Surrogate-model predictions

α-Al2O3, C on Al's site next to interstitial Be by estimated HSE06 (remark: shallow levels aren't counted) -> -2/-3 level relative to the VBM 6.68 eV
4H-SiC, one Ga atom in place of a host Si atom with the Cr_i defect as its nearest neighbour by estimated HSE06 (remark: shallow levels aren't counted) -> energy of the +1/0 transition above the valence band top 1.6 eV
HfZrO4 in Pc, extra O atom between lattice sites directly beside the Si_Zr substitutional defect, an ordered alloy by ML-estimated HSE06 (remark: shallow levels aren't counted) -> transition level above valence band (+1/0) 1.13 eV
diamond cubic Si in Fd-3m, Pd_Si substitutional defect immediately neighbouring Ag occupying one Si site by surrogate HSE06 (remark: shallow levels aren't counted) -> thermodynamic charge transition level (+1/0) from the valence band 0.32 eV
zinc-blende InP in F-43m, single Cu atom replacing In adjacent to Ca on the In sublattice by ML-HSE06 (remark: shallow levels aren't counted) -> -2/-3 level relative to the VBM 0.93 eV
InGaZnO4 in P2/m, V_Zn defect next to one Mn atom in place of a host Ga atom, an ordered alloy by ML-HSE06 (remark: shallow levels aren't counted) -> E(0/-1) − E_VBM 1.08 eV
ceria (CeO2) in Fm-3m, first-neighbour pair formed by substitutional Ge on the Ce site and the C-on-Ce substitution by ML-HSE06 (remark: shallow levels aren't counted) -> thermodynamic +5/+4 level above the valence band 0.14 eV
low quartz (SiO2), C atom occupying an O site paired with substitutional Cu on the Si sublattice by ML-estimated HSE06 (remark: shallow levels aren't counted) -> -2/-3 level relative to the VBM 6.51 eV
cubic diamond (C), first-neighbour pair formed by Sc occupying one C site and the O_i defect by ML-estimated HSE06 (remark: shallow levels aren't counted) -> position of the +1/0 level above the VBM 1.51 eV
bixbyite Y2O3, gallium at an yttrium site next to nitrogen on the oxygen site by ML-predicted HSE06 (remark: shallow levels aren't counted) -> -1/-3 level, VBM-referenced 5.39 eV
β-Ga2O3, N on O's site next to Sn on Ga's site by ML-predicted HSE06 (remark: shallow levels aren't counted) -> ε(+2/+1) above the valence band maximum 1.1 eV
wurtzite GaN, Nb_Ga substitution paired with substitutional P on the N sublattice by surrogate HSE06 (remark: shallow levels aren't counted) -> transition level above valence band (+1/0) 2.59 eV